Machine-learning estimates, not calculations

Task: estimate the ML-predicted r²SCAN result for Sc migration by the interstitial mechanism in SiC in P63mc (4H, charge +1).
Answer: migration barrier 2.48 eV